Machine-learning estimates, not calculations

[ML-HSE06] α-quartz SiO2, substitutional Na on the Si sublattice beside substitutional Cd on the Si sublattice: binding energy (positive if they attract) (Cd_Si(-2) + Na_Si(-3) → Cd_Si–Na_Si(-5)) = -2.57 eV
[surrogate HSE06] α-Al2O3, missing O atom beside Nb at an Al site: binding energy with pair and constituents neutral = 1.34 eV
[surrogate HSE06] wurtzite AlN in P63mc, Hf atom occupying an Al site paired with W at an Al site: binding energy in the neutral charge state = 1.3 eV
[surrogate HSE06] Si-I, H_i-Ni_i pair: E_B (neutral) = 0.45 eV
[ML-predicted HSE06] cubic BN, Ca on the B sublattice in the first coordination shell of the Y_B substitutional defect: neutral-state association energy = 0.93 eV
[surrogate HSE06] 4H-SiC, Be at an interstitial site paired with the Sb_C substitutional defect at nearest-neighbour distance: binding energy associated with Sb_C(+1) + Be_i(0) → Sb_C–Be_i(+1) = 0.46 eV
[ML-estimated HSE06] baddeleyite (ZrO2), Re in place of one Zr atom paired with substitutional Y on the Zr sublattice: charge-neutral pair binding energy = 3.52 eV
[ML-HSE06] cubic GaAs, Ba on Ga's site next to P on As's site: binding energy (attraction positive) for Ba_Ga(-1) + P_As(0) → Ba_Ga–P_As(-1) = 0.26 eV
[ML-predicted HSE06] wurtzite GaN, Be_i-Be_i complex: energy released by the reaction Be_i(+2) + Be_i(+2) + 3 e⁻ → Be_i–Be_i(+1) = -0.05 eV
[surrogate HSE06] rock-salt MgO, nearest-neighbor pair of a F atom occupying an O site and C on the Mg site: binding energy (positive if they attract) (C_Mg(-3) + F_O(+1) + e⁻ → C_Mg–F_O(-3)) = 2.44 eV
[estimated HSE06] HfZrO4 in Pc, nearest-neighbour configuration of a single C atom replacing O and Ba substituting for Hf, an ordered alloy: binding energy (positive if they attract) (Ba_Hf(-2) + C_O(+2) → Ba_Hf–C_O(0)) = 1.78 eV
[ML-predicted HSE06] diamond, substitutional Ag on the C site adjacent to substitutional Bi on the C site: E_B (neutral) = 6.44 eV
[surrogate HSE06] rutile SnO2, complex of a single Ni interstitial and Ga on the O sublattice at nearest-neighbour separation: binding energy (positive if they attract) (Ga_O(+1) + Ni_i(+1) → Ga_O–Ni_i(+2)) = 0.75 eV
[ML-HSE06] monoclinic HfO2, Nb replacing a Hf atom next to a Co atom at an interstitial site: binding energy (positive if they attract) (Nb_Hf(+1) + Co_i(+2) → Nb_Hf–Co_i(+3)) = -0.43 eV
[surrogate HSE06] rutile TiO2, complex of Al in place of one Ti atom and P in place of one Ti atom: pair binding energy for a Fermi level at the host's own trapped hole's level = 0.34 eV